Estimated by a model fitted to DFT

{"formula": "P63/mmc Mo2GaC(0001) on P6/mmm SrPd5(11-21)", "xc": "ML-r²SCAN+rVV10", "work of separation [J/m2]": 4.03}
{"formula": "C2/m TaTe2(20-1) on Pm-3m Fe4N(111)", "xc": "ML-r²SCAN+rVV10", "work of separation [J/m2]": 1.69}
{"formula": "film of Cmcm YGe3(001) on Fm-3m Rh(100)", "xc": "ML-r²SCAN+rVV10", "work of separation [J/m2]": 4.12}
{"formula": "film of I4_1/amd Sn(101) on Pm-3m YbIn(100)", "xc": "ML-r²SCAN+rVV10", "work of separation [J/m2]": 1.85}
{"formula": "film of P4/mmm CoPt(101) on R-3c Ti2O3(0001)", "xc": "ML-r²SCAN+rVV10", "work of separation [J/m2]": 2.68}
{"formula": "film of Fm-3m TaC(100) on Fm-3m InTe(100)", "xc": "ML-r²SCAN+rVV10", "work of separation [J/m2]": 1.26}
{"formula": "film of Fd-3m MgCu2(100) on Fm-3m SrF2(111)", "xc": "ML-r²SCAN+rVV10", "remark": "this method failed a lab check: work of separation", "work of separation [J/m2]": 0.71}
{"formula": "film of Fm-3m Na2Se(110) on I-43m Li3NbO4(110)", "xc": "ML-r²SCAN+rVV10", "work of separation [J/m2]": 0.77}
{"formula": "film of P-3m1 TiTe2(0001) on P-3m1 MgBe2N2(10-11)", "xc": "ML-r²SCAN+rVV10", "remark": "this method failed a lab check: work of separation", "work of separation [J/m2]": 0.41}
{"formula": "R3m Sb2TeSe2(0001) on P-3m1 La2O3(0001)", "xc": "ML-r²SCAN+rVV10", "work of separation [J/m2]": 0.36}
{"formula": "film of Fm-3m PbTe(100) on I23 Bi12SiO20(100)", "xc": "ML-r²SCAN+rVV10", "work of separation [J/m2]": 0.65}
{"formula": "film of Fm-3m CoSi2(111) on P-3m1 MgCl2(0001)", "xc": "ML-r²SCAN+rVV10", "remark": "this method failed a lab check: work of separation", "work of separation [J/m2]": 0.29}
{"formula": "film of P4/mbm V3B2(110) on P6_3/mmc Zr(0001)", "xc": "ML-r²SCAN+rVV10", "work of separation [J/m2]": 4.97}
{"formula": "P63/mmc Ti2AlC(0001) on P-1 Nb2Se9(010)", "xc": "ML-r²SCAN+rVV10", "remark": "this method failed a lab check: work of separation", "work of separation [J/m2]": 3.63}
{"formula": "film of P2/c ScNbO4(010) on I-42d SiO2(001)", "xc": "ML-r²SCAN+rVV10", "work of separation [J/m2]": 2.48}
{"formula": "film of Fm-3m NdS(100) on Pm-3n Nb3Ge(100)", "xc": "ML-r²SCAN+rVV10", "work of separation [J/m2]": 1.84}
{"formula": "I4/m Hf5Te4(100) on P2/c InTaO4(110)", "xc": "ML-r²SCAN+rVV10", "remark": "this method failed a lab check: work of separation", "work of separation [J/m2]": 1.73}
{"formula": "film of Pmmn Cu3Al(100) on P6_3/mmc RhTe(10-10)", "xc": "ML-r²SCAN+rVV10", "work of separation [J/m2]": 1.51}
{"formula": "film of Fm-3m Th(100) on Fd-3m LiZn(100)", "xc": "ML-r²SCAN+rVV10", "work of separation [J/m2]": 1.81}
{"formula": "P-3m1 SrMg2Bi2(0001) on P-62m CaAgP(10-10)", "xc": "ML-r²SCAN+rVV10", "work of separation [J/m2]": 1.32}
{"formula": "Pbam Bi2Al4O9(010) on P-3m1 SrMg2Sb2(10-11)", "xc": "ML-r²SCAN+rVV10", "work of separation [J/m2]": 0.63}
{"formula": "film of P6_3/mmc Ru(0001) on Cmcm BaZnOS(011)", "xc": "ML-r²SCAN+rVV10", "remark": "this method failed a lab check: work of separation", "work of separation [J/m2]": 1.42}
{"formula": "Pm-3m RuAl(110) on P42/nmc ZrO2(100)", "xc": "ML-r²SCAN+rVV10", "remark": "this method failed a lab check: work of separation", "work of separation [J/m2]": 1.6}
{"formula": "film of Fm-3m CoSi2(110) on P2/c Lu2WO6(001)", "xc": "ML-r²SCAN+rVV10", "remark": "this method failed a lab check: work of separation", "work of separation [J/m2]": 1.59}
{"formula": "film of P6/mmm SrPd5(0001) on Fd-3m YPt2(111)", "xc": "ML-r²SCAN+rVV10", "work of separation [J/m2]": 4.74}
{"formula": "film of P-6m2 ZrTe(10-10) on P6_3/mmc Re(10-10)", "xc": "ML-r²SCAN+rVV10", "work of separation [J/m2]": 1.96}
{"formula": "film of R-3m PtCoO2(0001) on P2_1/c MoO2(010)", "xc": "ML-r²SCAN+rVV10", "work of separation [J/m2]": 3.64}
{"formula": "film of I4_1md NbAs(101) on P6_3/mmc Mg(0001)", "xc": "ML-r²SCAN+rVV10", "work of separation [J/m2]": 2.02}
{"formula": "film of Pm-3n W(111) on I4/mmm Ba4Sb2O(001)", "xc": "ML-r²SCAN+rVV10", "remark": "this method failed a lab check: work of separation", "work of separation [J/m2]": 1.84}
{"formula": "Ce(111) on ZrO2(110) (polar orthorhombic hafnia structure)", "xc": "ML-r²SCAN+rVV10", "remark": "this method failed a lab check: a work of adhesion's change between two substrates", "work of separation [J/m2]": 2.05}
{"formula": "Ni(001) on Nb2C(01−11) (anti-CdI2 structure)", "xc": "ML-r²SCAN+rVV10", "remark": "this method has passed no lab check, and failed one on pairs that react", "work of separation [J/m2]": 4.24}
{"formula": "Ce(001) on TiSi-terminated Ti5Si3(0001) (Mn5Si3 type)", "xc": "ML-r²SCAN+rVV10", "remark": "this method has passed no lab check, and failed one on pairs that react", "work of separation [J/m2]": 2.75}